Predictions of a model fitted to DFT for real and hypothetical materials

an ML model of a dielectric-dependent hybrid+SOC run on K0.5Ag0.5NbO3/LaGa0.75In0.25O3 on KTa0.75Nb0.25O3(001) (remark: this method failed a lab check) finished: Ec(LaGa0.75In0.25O3) - Ec(K0.5Ag0.5NbO3) = 2.36 eV
an ML model of a dielectric-dependent hybrid+SOC run on BiAlO3/AgSbO3 heterojunction grown on BaSn0.5Ge0.5O3(001) (remark: this method failed a lab check) finished: Ec(AgSbO3) - Ec(BiAlO3) = -1.62 eV